Estimates, from a fitted model

# ML-estimated bulk modulus [GPa]
hexagonal Fe0.96Gd0.04 [P63/mmc, no. 194] is 151
ordered NbSn0.5Ge0.5 is 146
Sr2PtZrO6 is 167
Mg0.11Fe0.89S is 75
BaAs is 35.8
VMo3H3O13 is 36.5
BaKF3 is 40.1
Eu3V2O8 is 171
monoclinic InCo(MoO4)2 [C2/c, no. 15] is 114
hexagonal ZrWNi [P63/mmc, no. 194] is 199
H4IO6PV4 is 70
Ba0.2Ca0.8FeO2.5 is 134
HfN2 is 314
BiPS2 is 26.5
YFeCuP2 is 113
Rb2CaGe2Pb2O10 is 68
Li2Cu(MoO4)2 is 68
cubic MoAlCu2 [Fm-3m, no. 225] is 162
NaIn(SnS3)2 is 37.1
ZnGe is 66
SmPtMg3Fe is 76
K3BaSm2Er3Te10 is 28.9
Dy2Sn2Al is 71
cubic Zn0.94Fe0.06Se [F-43m, no. 216] is 64